Within ML-r2SCAN meta-GGA, Ga1 Ni1 V2 (10-10) [P63/mmc, No. 194] is found to have an Ead of N using r²SCAN of -1.9 eV. Within ML-RPBE, Al1 Cu6 Ge1 (120) [Pmm2, No. 25] is found to have a DFT (RPBE) adsorption energy for O* of 0.1 eV. Ca1 La1 Pd1 (112) [I41md, No. 109] was studied in ML-r2SCAN meta-GGA, where its Ead of F using r²SCAN equals -3.2 eV. Within ML-r2SCAN meta-GGA, Hf1 Sn3 Ta2 (111) [Amm2, No. 38] is found to have a DFT-r2SCAN H2O adsorption energy of -1.0 eV. Within ML-RPBE, As2 Ca1 Cu1 Pt2 (0001) [P63/mmc, No. 194] is found to have a DFT (RPBE) adsorption energy for O* of 0.2 eV. Within an ML model of the study of adsorption in HSE06 (starting from r²SCAN's structures), In1 Lu3 N4 (010) [P2/c, No. 13] is found to have a fluorine adsorption energy calculated with the HSE06 hybrid functional of -0.6 eV. Within an ML model of the study of adsorption in HSE06 (starting from r²SCAN's structures), the (110) surface of CoNiGe4 [P4/mmm] is found to have a hydrogen adsorption energy calculated with the HSE06 hybrid functional of -0.1 eV. The (0001) surface of RuIr3Se8 [P-3m1] was studied in ML-RPBE, where its DFT (RPBE) adsorption energy for O* equals 2.0 eV.